Estimated by a model fitted to DFT

At the ML-r²SCAN+rVV10 level, a Pu2C3-type Y<sub>2</sub>C<sub>3</sub>(100)/orthorhombic Sr<sub>2</sub>In<sub>2</sub>O<sub>5</sub>(100) junction (remark: this method failed a lab check: work of separation) shows a work of separation of 3.48 J/m^2.
At the ML-r²SCAN+rVV10 level, Fm-3m HfB12(110) on F-43m TaRuSb(110) (remark: this method failed a lab check: work of separation) shows a work of separation of 3.71 J/m^2.
According to ML-r²SCAN+rVV10, a bcc Nb(100)/tetragonal WO<sub>3</sub>(001) junction (remark: this method failed a lab check: work of separation) has a work of separation of 2.16 J/m^2.
At the ML-r²SCAN+rVV10 level, P63/mmc SrIn2P2(0001) on R-3m Ba3Nb2O8(0001) shows a work of separation of 0.34 J/m^2.
At the ML-r²SCAN+rVV10 level, a trigonal MgBr<sub>2</sub>(0001)/tetragonal RbAgO(110) junction shows a work of separation of 0.25 J/m^2.
According to ML-r²SCAN+rVV10, an orthorhombic BaCeO<sub>3</sub>(001)/cubic CdSe(110) junction has a work of separation of 1.03 J/m^2.
At the ML-r²SCAN+rVV10 level, a hexagonal Zr(0001)/tetragonal MnAl(001) junction shows a work of separation of 4.03 J/m^2.
At the ML-r²SCAN+rVV10 level, Fm-3m Li2S(111) on P2/c YTaO4(010) shows a work of separation of 0.79 J/m^2.
According to ML-r²SCAN+rVV10, a fcc Cu(111)/rhombohedral MgPdF<sub>6</sub>(0001) junction (remark: this method failed a lab check: work of separation) has a work of separation of 2.47 J/m^2.
According to ML-r²SCAN+rVV10, Zn(0001) on SiC(11−20) (4H structure) (remark: this method failed its lab check) has a work of separation of 1.71 J/m^2.
According to ML-r²SCAN+rVV10, Pnma IrGe(011) on P-6m2 NbN(10-10) has a work of separation of 1.42 J/m^2.
At the ML-r²SCAN+rVV10 level, Im-3m Li(100) on Pnma CaTiO3(010) (remark: this method failed a lab check: work of separation) shows a work of separation of 1.84 J/m^2.